Estimated by a model fitted to DFT

| compound | case | functional | E_B (neutral) [eV] |
|---|---|---|---|
| polar orthorhombic HfO2 | Be_Hf-La_Hf complex | ML-predicted HSE06 | 1.76 |